Estimated by a model fitted to DFT

ML-HSE06 hybrid DFT gives the Bi(Si)–Ag(Si) center in Si (remark: shallow levels aren't counted) a (+/0) charge transition level above the VBM of 0.33 eV. ML-estimated HSE06 hybrid DFT predicts that the Cuᵢ–V(N) center in GaN (remark: shallow levels aren't counted) has a (+/0) charge transition level above the VBM of 2.36 eV. ML-HSE06 hybrid DFT predicts that the Si(N)–Na(B) center in c-BN (remark: shallow levels aren't counted) has a (2-/3-) charge transition level above the VBM of 4.51 eV. estimated HSE06 hybrid DFT gives Ca on Zr's site next to P on O's site in monoclinic ZrO2 [P21/c] (remark: shallow levels aren't counted) a (+/0) charge transition level above the VBM of 2.98 eV. ML-estimated HSE06 hybrid DFT predicts that the Li(Si)–Al(Si) center in alpha-quartz SiO₂ [P3₂21, trigonal] (remark: shallow levels aren't counted) has a (3-/4-) charge transition level above the VBM of 5.43 eV. estimated HSE06 hybrid DFT gives W on Ga's site next to interstitial Cl in β-Ga2O3 [C2/m] (remark: shallow levels aren't counted) a (4+/3+) charge transition level above the VBM of 1.31 eV. estimated HSE06 hybrid DFT predicts that the Sb(La)–P(O) center in hexagonal La₂O₃ [P3̄m1, trigonal] (remark: shallow levels aren't counted) has a (7+/5+) charge transition level above the VBM of 1.69 eV. surrogate HSE06 hybrid DFT predicts that the Feᵢ–Ge(Ti) center in anatase TiO₂ (remark: shallow levels aren't counted) has a (3+/2+) charge transition level above the VBM of 1.65 eV. ML-predicted HSE06 hybrid DFT predicts that Re on In's site next to interstitial Cr in zinc-blende InP [F-43m] (remark: shallow levels aren't counted) has a (2+/+) charge transition level above the VBM of 0.66 eV. ML-HSE06 hybrid DFT gives the C(N)–As(N) center in beta-Si₃N₄ (remark: shallow levels aren't counted) a (2+/+) charge transition level above the VBM of 0.66 eV. ML-HSE06 hybrid DFT gives the Ti(Al)–P(Al) center in AlN (remark: shallow levels aren't counted) a (0/-) charge transition level above the VBM of 4.76 eV. estimated HSE06 hybrid DFT gives the Nb(Hf)–Na(Hf) center in polar orthorhombic HfO₂ [Pca2₁, orthorhombic] (remark: shallow levels aren't counted) a (0/2-) charge transition level above the VBM of 1.42 eV. estimated HSE06 hybrid DFT gives the Fe(Al)–C(O) center in theta-Al₂O₃ [C2/m, monoclinic] (remark: shallow levels aren't counted) a (2+/+) charge transition level above the VBM of 2.24 eV. surrogate HSE06 hybrid DFT predicts that C on W's site next to Ge on W's site in 2H-WSe2 [P63/mmc] (remark: shallow levels aren't counted) has a (2-/3-) charge transition level above the VBM of 1.44 eV. surrogate HSE06 hybrid DFT gives Ge on Be's site next to Ge on Be's site in wurtzite BeO [P63mc] (remark: shallow levels aren't counted) a (0/2-) charge transition level above the VBM of 7.76 eV. ML-predicted HSE06 hybrid DFT predicts that the Naᵢ–C(Si) center in 4H-SiC (remark: shallow levels aren't counted) has a (+/-) charge transition level above the VBM of 2.97 eV. ML-estimated HSE06 hybrid DFT gives the Re(Ga)–Fe(Ga) center in GaP (remark: shallow levels aren't counted) a (-/2-) charge transition level above the VBM of 2.2 eV. ML-predicted HSE06 hybrid DFT gives the Cd(In)–Ca(In) center in bixbyite In₂O₃ [Ia3̄, cubic] (remark: shallow levels aren't counted) a (-/2-) charge transition level above the VBM of 1.41 eV. ML-HSE06 hybrid DFT gives As on B's site next to P on As's site in cubic BAs [F-43m] (remark: shallow levels aren't counted) a (+/0) charge transition level above the VBM of 1.06 eV. ML-estimated HSE06 hybrid DFT predicts that the Zn(Y)–Ge(Y) center in cubic Y₂O₃ [Ia3̄, cubic] (remark: shallow levels aren't counted) has a (+/0) charge transition level above the VBM of 1.06 eV. ML-HSE06 hybrid DFT gives the V(O)–Be(Sn) center in alpha-SnO [P4/nmm, tetragonal] (remark: shallow levels aren't counted) a (+/0) charge transition level above the VBM of 0.17 eV. surrogate HSE06 hybrid DFT gives the W(Ca)–Sn(Ca) center in CaF₂ [Fm3̄m, cubic] (remark: shallow levels aren't counted) a (2+/+) charge transition level above the VBM of 5.24 eV. estimated HSE06 hybrid DFT predicts that the F(C)–Al(C) center in C [Fd3̄m, cubic] (remark: shallow levels aren't counted) has a (0/-) charge transition level above the VBM of 3.19 eV. ML-predicted HSE06 hybrid DFT predicts that zinc-site boron neighboring an interstitial nitrogen atom in monoclinic IGZO [No. 10] (an ordered alloy) (remark: shallow levels aren't counted) has a (+/0) charge transition level above the VBM of 1.71 eV. estimated HSE06 hybrid DFT predicts that the W(Hf)–Ga(O) center in hafnon (HfSiO₄) (remark: shallow levels aren't counted) has a (2+/+) charge transition level above the VBM of 2.54 eV. ML-HSE06 hybrid DFT predicts that Ge on Ce's site next to Te on O's site in fluorite CeO2 (remark: shallow levels aren't counted) has a (2+/0) charge transition level above the VBM of 1.55 eV. ML-HSE06 hybrid DFT predicts that the Mnᵢ–Zn(Ga) center in GaSb (remark: shallow levels aren't counted) has a (+/0) charge transition level above the VBM of 0.36 eV. surrogate HSE06 hybrid DFT gives the Si(Al)–S(O) center in rhombohedral LaAlO₃ [R3̄c, rhombohedral] (remark: shallow levels aren't counted) a (5+/3+) charge transition level above the VBM of 0.91 eV. surrogate HSE06 hybrid DFT predicts that the Fᵢ–O(Ge) center in Ge (remark: shallow levels aren't counted) has a (+/-) charge transition level above the VBM of 0.63 eV. estimated HSE06 hybrid DFT gives In on Zr's site next to interstitial H in ZrSiO4 [I41/amd] (remark: shallow levels aren't counted) a (+/0) charge transition level above the VBM of 0.09 eV.